Estimated by a model fitted to DFT

Formula	Functional	Remark	Work of interfacial separation [J/m²]
Fm-3m ErAs(100) on I41/amd ScPO4(110)	ML-r2SCAN+rVV10	this method failed a lab check: work of separation	0.72
InGaN2(010) [wurtzite (10-10)] deposited on Cu2WS4(001)	ML-r2SCAN+rVV10	-	0.52
Pm-3m MgAu(111) on C2/m TiO(20-1)	ML-r2SCAN+rVV10	-	1.98
CdCN2(01-12) deposited on Bi2Se3(0001)	ML-r2SCAN+rVV10	-	0.38
Pm-3m LaCd(100) on Pm-3n Nb3Au(100)	ML-r2SCAN+rVV10	-	2.69
V3Ge(110) deposited on PdAs2(110)	ML-r2SCAN+rVV10	-	4.05
Pmmn CuTe(001) on I4/mmm NbGa3(101)	ML-r2SCAN+rVV10	-	0.89
P42/mnm TaO2(100) on P63/m Sr3GaN3(0001)	ML-r2SCAN+rVV10	this method failed a lab check: work of separation	1.24
Rh(111) deposited on Mo2B(211)	ML-r2SCAN+rVV10	-	5.45
Ti5Te4(100) deposited on Cu(100)	ML-r2SCAN+rVV10	-	1.01
IrGe(011) deposited on BeO(10-10)	ML-r2SCAN+rVV10	this method failed a lab check: work of separation	0.7
Fm-3m ZrN(100) on Fd-3m Si(111)	ML-r2SCAN+rVV10	this method failed a lab check: work of separation	2.25
cubic CdSe(110) deposited on CaMg2N2(0001)	ML-r2SCAN+rVV10	-	0.65
Nb4O5(201) deposited on BeS(111)B	ML-r2SCAN+rVV10	this method failed a lab check: work of separation	1.84
PrScO3(101) deposited on Sb2S3(100)	ML-r2SCAN+rVV10	-	0.69
I4/m Zr5Te4(110) on P-4m2 AlGaAs2(100) [zincblende (110)]	ML-r2SCAN+rVV10	this method failed a lab check: work of separation	0.67